Surrogate-model predictions

Calculations on a LaSn3(110)/MnIr(110) stack with estimated r2SCAN+rVV10 yield a work of separation W_sep of 2.7 J/m2.